Calculated results with some random noise added

zinc selenide, diffusion of interstitial indium, q = +1
functional: approximate r2SCAN meta-GGA
migration barrier (in all three dimensions): 0.69 eV

zinc-blende GaAs (F-43m), O on As's site next to O on As's site
functional: approximate HSE06 hybrid DFT
remark: the host may rearrange around O_As–O_As(0)
transition level above valence band (+2/0): 0.83 eV

silicon, nitrogen-antimony pair ($\mathrm{N_{i}}$–$\mathrm{Sb_{Si}}$)
functional: approximate HSE06 hybrid DFT
binding energy (positive if they attract) (Fermi level at the valence band's top): 0.27 eV

aluminum nitride, scandium-oxygen pair ($\mathrm{Sc_{Al}}$–$\mathrm{O_{N}}$)
functional: approximate HSE06 hybrid DFT
binding energy (positive if they attract) (O_N(0) + Sc_Al(0) → O_N–Sc_Al(0)): 0.63 eV

gallium nitride, zinc-magnesium pair ($\mathrm{Zn_{Ga}}$–$\mathrm{Mg_{Ga}}$)
functional: approximate HSE06 hybrid DFT
transition level above valence band (-1/-2): 1.11 eV

orthorhombic disilicon dinitride oxide (Cmc2$_1$, No. 36), phosphorus-fluorine pair ($\mathrm{P_{Si}}$–$\mathrm{F_{O}}$)
functional: approximate HSE06 hybrid DFT
transition level below conduction band (0/-2): 1.39 eV

indium phosphide, migration of the $\mathrm{Y_{In}}$–$\mathrm{Va_{In}}$ pair, q = -3
functional: approximate HSE06 hybrid DFT
migration barrier (in all three dimensions): 1.83 eV

hexagonal germanium dioxide, nitrogen-fluorine pair ($\mathrm{N_{O}}$–$\mathrm{F_{O}}$)
functional: approximate HSE06 hybrid DFT
remark: the host may rearrange around F_O–N_O(+3); F_O–N_O(+3) may not be converged; the host may rearrange around N_O(+2)
binding energy (positive if they attract) (F_O(+1) + N_O(+2) → F_O–N_O(+3)): -1.2 eV

α-quartz silica (P3$_2$21, No. 154), oxygen-tin pair ($\mathrm{O_{i}}$–$\mathrm{Sn_{Si}}$)
functional: approximate HSE06 hybrid DFT
binding energy (positive if they attract) (Sn_Si(0) + O_i(0) → Sn_Si–O_i(0)): -0.14 eV

beta-gallium oxide, oxygen-aluminum pair ($\mathrm{O_{i}}$–$\mathrm{Al_{Ga}}$)
functional: approximate HSE06 hybrid DFT
remark: the host may rearrange around Al_Ga–O_i(+2)
transition level above valence band (+2/+1): 0.12 eV

α-Al2O3 (R-3c), C on Al's site next to interstitial O
functional: approximate HSE06 hybrid DFT
remark: the host may rearrange around C_Al–O_i(+3); the host may rearrange around O_i(+2)
binding energy (positive if they attract) (Fermi level at the valence band's top): 0.7 eV

anatase titanium dioxide (I4$_1$/amd, No. 141), diffusion of interstitial hydrogen, q = +1
functional: approximate r2SCAN meta-GGA
migration barrier (within the (0 0 1) plane): 0.07 eV

monoclinic ZrO2 (P21/c), C on O's site next to Y on Zr's site
functional: approximate HSE06 hybrid DFT
binding energy (positive if they attract) (C_O(+3) + Y_Zr(-1) → C_O–Y_Zr(+2)): 0.92 eV

zircon-type ZrSiO$_4$ (I4$_1$/amd, No. 141), diffusion of interstitial nickel, q = +2, unpaired electrons: 2
functional: approximate r2SCAN meta-GGA
migration barrier (along [0 0 1]): 0.8 eV

rhombohedral lanthanum aluminate (R$\bar{3}$c, No. 167), vacancy-nitrogen pair ($\mathrm{Va_{Al}}$–$\mathrm{N_{O}}$)
functional: approximate HSE06 hybrid DFT
binding energy (positive if they attract) (N_O(0) + v_Al(-3) → N_O–v_Al(-3)): 0.02 eV

monoclinic HZO (Pc, No. 7), silicon-fluorine pair ($\mathrm{Si_{Hf}}$–$\mathrm{F_{O}}$), alloy in an ordered configuration
functional: approximate HSE06 hybrid DFT
binding energy (positive if they attract) (between neutral defects): 0.59 eV

gallium phosphide, silicon-silicon pair ($\mathrm{Si_{Ga}}$–$\mathrm{Si_{Ga}}$)
functional: approximate HSE06 hybrid DFT
binding energy (positive if they attract) (Si_Ga(+1) + Si_Ga(+1) + 2 e⁻ → Si_Ga–Si_Ga(0)): 0.46 eV

zinc oxide, chlorine-silver pair ($\mathrm{Cl_{O}}$–$\mathrm{Ag_{Zn}}$)
functional: approximate HSE06 hybrid DFT
binding energy (positive if they attract) (Ag_Zn(0) + Cl_O(+1) → Ag_Zn–Cl_O(+1)): 0.36 eV

ordered zinc-blende InGaAs$_2$ (P$\bar{4}$m2, No. 115), diffusion of interstitial germanium, q = +2
functional: approximate HSE06 hybrid DFT
migration barrier (within the (0 0 1) plane): 1.49 eV

monoclinic hafnium oxide (P2$_1$/c, No. 14), copper-nitrogen pair ($\mathrm{Cu_{i}}$–$\mathrm{N_{O}}$)
functional: approximate HSE06 hybrid DFT
binding energy (positive if they attract) (between neutral defects): 3.54 eV

h-BN (P63/mmc), O on N's site next to O on N's site
functional: approximate HSE06 hybrid DFT
remark: the host may rearrange around O_N–O_N(-2)
transition level above valence band (-1/-2): 5.3 eV

4H-silicon carbide (P6$_3$mc, No. 186), oxygen-carbon pair ($\mathrm{O_{i}}$–$\mathrm{C_{i}}$)
functional: approximate HSE06 hybrid DFT
transition level above valence band (-1/-2): 3.15 eV

zinc-blende SiGe (F-43m), B on Si's site next to a vacancy of Ge, an ordered alloy
functional: approximate HSE06 hybrid DFT
remark: B_Si–v_Ge(0) can rearrange into a lower defect; B_Si(-1) can rearrange into a lower defect; v_Ge(0) can rearrange into a lower defect
binding energy (positive if they attract) (between neutral defects): 0.58 eV

hexagonal lanthanum oxide (P$\bar{3}$m1, No. 164), silicon-aluminum pair ($\mathrm{Si_{La}}$–$\mathrm{Al_{La}}$)
functional: approximate HSE06 hybrid DFT
transition level below conduction band (+1/-1): 1.28 eV

rutile SnO2 (P42/mnm), F on O's site next to a vacancy of Sn
functional: approximate HSE06 hybrid DFT
remark: the host may rearrange around F_O–v_Sn(+1); F_O–v_Sn can rearrange into a lower defect; v_Sn(0) can rearrange into a lower defect; the host may rearrange around v_Sn(0); v_Sn can rearrange into a lower defect
binding energy (positive if they attract) (F_O(+1) + v_Sn(0) → F_O–v_Sn(+1)): 1.38 eV

bulk 2H-tungsten diselenide (P6$_3$/mmc, No. 194), diffusion of interstitial fluorine, q = -1
functional: approximate r2SCAN meta-GGA
remark: r2SCAN's barrier changed by -0.10 eV from the smaller supercell to the larger, so it may not be converged in the cell's size
migration barrier (within the (0 0 1) plane): 1.23 eV

cadmium telluride, vacancy-sodium pair ($\mathrm{Va_{Cd}}$–$\mathrm{Na_{Cd}}$)
functional: approximate HSE06 hybrid DFT
transition level below conduction band (-1/-3): -0.41 eV

cubic scandium oxide, zirconium-magnesium pair ($\mathrm{Zr_{Sc}}$–$\mathrm{Mg_{Sc}}$)
functional: approximate HSE06 hybrid DFT
transition level above valence band (0/-2): 5.25 eV

diamond (carbon), carbon-magnesium pair ($\mathrm{C_{i}}$–$\mathrm{Mg_{C}}$)
functional: approximate HSE06 hybrid DFT
remark: Mg_C–C_i(+2) has rearranged away from the named sites
binding energy (positive if they attract) (Mg_C(+1) + C_i(+1) → Mg_C–C_i(+2)): 7.55 eV

magnesium oxide, hydrogen-titanium pair ($\mathrm{H_{i}}$–$\mathrm{Ti_{Mg}}$)
functional: approximate HSE06 hybrid DFT
binding energy (positive if they attract) (Fermi level at the valence band's top): -0.55 eV

germanium, hydrogen interstitial defect ($\mathrm{H_{i}}$)
functional: approximate HSE06 hybrid DFT
transition level above valence band (+1/-1): 0.53 eV

cubic cuprous oxide (Pn$\bar{3}$m, No. 224), zinc-magnesium pair ($\mathrm{Zn_{Cu}}$–$\mathrm{Mg_{Cu}}$)
functional: approximate HSE06 hybrid DFT
remark: the host may rearrange around Mg_Cu–Zn_Cu(0)
binding energy (positive if they attract) (Mg_Cu(0) + Zn_Cu(0) → Mg_Cu–Zn_Cu(0)): 1.2 eV